Estimates, from a fitted model

# ML-estimated Debye temperature Θ_D [kelvin]; ML-estimated thermal conductivity [W/(m K)]; ML-estimated ΔH_f [eV/atom]
Re3Lu2Si5: 330 7.3 -0.61
Al2Mg3N4: 770 7.9 -1.2
Sr2AgBi: 180 0.9 -0.68
NiAl4Ru5: 460 40 -0.58
Hg2Ir2O7: 290 3.2 -0.73
hexagonal Al3Ni7 (P63mc, No. 186): 460 30 -0.48
Al4V2Hf: 510 13 -0.34
Cu2.98Ag0.02SbSe4: 240 2.6 -0.22
BaFe0.1Co1.9P2: 370 16 -0.8
AgGa2: 230 60 -0.04
SnCl4: 130 1.3 -1.1
PtBr4: 130 1.4 -0.36
NiPbPt (F-43m): 190 14 -0.12
YGdPd: 180 7.2 -0.67
Cs0.02Rb0.98: 55 47 -0.01
SrMnSi2O6: 500 2.9 -3.1